Estimates, from a fitted model

ML-estimated bandgap [eV]:
AsClS: 2.7
Ag2CaGeSe4: 1.4
Co$_{0.98}$Ni$_{0.02}$P$_{3}$: 0.42
B12.9Mn0.1N2: 2.2
Ca$_{3}$NiO$_{10}$S$_{2}$: 4.5
AgCs$_{2}$Se$_{4}$V: 1.4
Cs$_{2}$MgS$_{8}$Si$_{3}$: 4.1
BeSnP2: 1.6
Ca3Fe1.98Y0.02O5F2: 2.4
Nb$_{2}$O$_{7}$Te$_{2}$: 2.8
LiCa2AlO4 (Pmn21): 6.6
Na2Ga2Ge0.92Sn0.08S6: 3.2
AlAgGeTe4: 1.0
Ru$_{0.99}$Br$_{0.01}$S$_{1.97}$: 1.4
CoAs$_{1.85}$P$_{0.15}$: 0.36
Rb$_{3}$Li$_{3.6}$Na$_{0.4}$B$_{7}$O$_{14}$: 6.3
In0.995Bi0.01Se0.7363S0.2587: 1.4
Li$_{6}$Se$_{9}$Zr$_{2}$: 1.6
BiCs$_{3}$Te$_{3}$: 1.4
CaO$_{0.25}$S$_{2.75}$Zr: 2.3
Zn$_{0.98}$Hg$_{0.02}$Te: 2.1
Bi$_{3}$Fe$_{2}$LaP$_{8}$: 0.08
RbPbBr$_{1.8}$Cl$_{1.2}$: 2.8
K$_{2}$Co$_{0.8}$Ba$_{0.2}$Br$_{4}$ (P4/mmm): 3.1